Approximate values from a learned model for real and hypothetical materials (not simulated directly)

Compound  Symmetry  Case  Theory  Remark  Result
amorphous zirconium niobium aluminum oxide (Nb/(Zr+Nb+Al) = 0.24, Al/(Zr+Nb+Al) = 0.08)  -  -  ML-r2SCAN  a learned potential made the glass  static dielectric constant 23
ML HfS₂/Sc(0001) interface  -  -  ML-r²SCAN+rVV10 with HSE06 band edges  this method failed a lab check  electron barrier 0.3 eV
Ba3Rh2Ge  R-3c  -  ML-r2SCAN  -  formation energy -0.4 eV per atom
InP/GaAsSb (Sb fraction 0.9375) heterostructure on InAs₀.₂₅P₀.₇₅(110)  -  -  ML-HSE06 + SOC  this method failed a lab check  hole barrier from the first layer into the second -1.2 eV
HgZnSn2P4  P-43n  -  ML-r2SCAN  -  estimated band gap 0.6 eV
BaMgAsH  P4/nmm  -  ML-r2SCAN  -  estimated band gap 1.6 eV
amorphous Se-Ge-S-Ga-Si (20 at.% Ge, 16 at.% S, 13 at.% Ga and 12 at.% Si, balance Se)  -  -  an ML model of a learned potential  -  density 3.9 g/cm³
monoclinic Ga₂V₄S₇  C2/m  -  ML-r2SCAN  -  hole mass 4 m_e
double perovskite Sr₂InSbO₆  -  antisite Sr on the In sublattice  ML-r²SCAN with HSE06 band edges  further charges may be stable  transition level above valence band (0/-1) 1.0 eV
(101) monoclinic Mg₂InSi₂Sn surface  Cc  -  ML-r2SCAN  -  surface energy 0.6 J/m²
hexagonal Y₃CuGeSe₇  P6̄2m  -  ML-r²SCAN+rVV10  -  hole mass 1.1 m_e
rhombohedral Sr₂PbTe  R3̄m  -  ML-r²SCAN+rVV10  -  estimated band gap 0.0 eV
LaIr₅/CdZnTe₂(001)  -  -  ML-r2SCAN  -  interface energy -0.4 J/m²
Ge9Te2WO18  Ia-3  -  ML-r²SCAN+U  -  formation energy -1.6 eV per atom
ML HfSe₂/Os(101̄0) interface  -  -  ML-r²SCAN+rVV10  -  unrelaxed work of separation 1.4 J/m²
TiFeNi14  P4/mmm  (001) surface  ML-RPBE  -  adsorption energy of O by RPBE -0.3 eV